Be3TaAs3 in P-6m2, neutral As vacancy, As-rich / ML-DFT-r2SCAN / defect formation enthalpy ΔHf 2.94 eV
NbPt6Al in P4/mmm, #123, neutral niobium vacancy (V_Nb), Nb-rich / ML-DFT-r2SCAN / defect formation enthalpy ΔHf 2.03 eV
LuIr2Si in I41/amd, #141, neutral lutetium vacancy (V_Lu), Lu-rich / ML-DFT-r2SCAN / defect formation enthalpy ΔHf 4.88 eV
Hf7Ga2CN3 in F-43m, #216, neutral nitrogen vacancy (V_N), N-rich / ML-DFT-r2SCAN / defect formation enthalpy ΔHf 3.91 eV